Output of a DFT surrogate for possibly hypothetical materials (not calculations)

At the ML-r2SCAN+U level, BaLi3Cu5O10 [P21/m] shows a bulk modulus of 66 GPa.

According to ML-r2SCAN+rVV10, ZrZnTiOx glass (Zr:Zn:Ti = 67:26:7) (remark: a learned potential made the glass) has a Young's modulus of 129 GPa.

According to ML-r2SCAN, LaAl2Si3Sn5 [I4/mmm] (remark: without LO-TO splitting) has a top optical phonon of 355 cm-1.

At the ML-r2SCAN level, the interface between Hf3Si and a-HfO2 (remark: a learned potential made the glass; this method failed a lab check) shows an effective work function of 3.50 eV.

At the ML-r2SCAN+rVV10 level, AlNOF6 [C2/m] shows an energy of formation of -2.22 eV/atom.

At the ML-r2SCAN+rVV10 level, CsK3AlMo2O7 [P-1] shows an estimated band gap of 0.66 eV.

At the ML-HSE06 level, a vacant barium site in BaGa2Ge2O8 [P21/c] (remark: further charges may be stable) shows a transition level above valence band (0/-1) of 1.17 eV.

According to ML-r2SCAN, Hf4ZrO4N [C2/m] has a bulk modulus of 215 GPa.